Wherever a method is named below, the value is a machine-learned estimate of what it would give, not a calculation or measurement. Some random noise has been added.

The value we adopt for the surrogate r2SCAN segregation energy per atom (most stable interface position minus a position inside the semiconductor) of one Ag atom in an interstitial position at the buried interface of Ti5Ge3-covered Ge(001) (remark: an idealized interface) is -2.43 eV.
Surrogate r2SCAN | an interstitial Na atom at the Ge(001) face beneath a layer of Pb (remark: an idealized interface) | segregation energy (negative when the best interface site is more stable than a site inside the semiconductor) | -1.2 eV
Turning to substitutional Ga at an interface site in the Os (hcp)/SiGe(001) stack (remark: an idealized interface), the surrogate r2SCAN solute segregation energy (energy with the dopant at its preferred interface site less that with it in the semiconductor) amounts to -0.6 eV.
Entry for the amorphous CaO/Si(001) interface with the B interstitial (remark: an idealized interface; a learned potential made the glass): surrogate r2SCAN dopant segregation energy (best interface site relative to the semiconductor interior, negative if the interface is preferred) = -2.2 eV.
Surrogate r2SCAN predicts the bulk-to-interface transfer energy (dopant energy at the best interface site minus that in the semiconductor) for the W_i defect at the buried interface of TiC-covered Ge(111) (remark: an idealized interface) to be -3.6 eV.
